Estimated by a model fitted to DFT

Calculations on a substitutional chlorine impurity at the oxygen site adjacent to a substitutional tantalum impurity at the aluminum site in theta-Al₂O₃ with surrogate HSE06 yield a pairing energy for (Cl_O-Ta_Al)• formed from Cl_O• + Ta_Al× (positive if bound) of 0.51 eV.
With surrogate HSE06, we obtain for Re on Hf's site next to interstitial F in monoclinic HfO2 (space group P21/c) a pairing energy for (Re_Hf-Fᵢ)• formed from Re_Hf•• + Fᵢ′ (positive if bound) of 0.64 eV.
With ML-estimated HSE06, we obtain for a substitutional boron impurity at the carbon site adjacent to a substitutional ruthenium impurity at the carbon site in 4H-SiC a pairing energy for E_F at midgap (positive if bound) of 1.21 eV.